Compound, Theory, Remark, W_sep [J/m^2]
cubic niobium nitride (100) deposited on cubic lead titanate (100), ML-r2SCAN+rVV10, this method failed a lab check, 1.97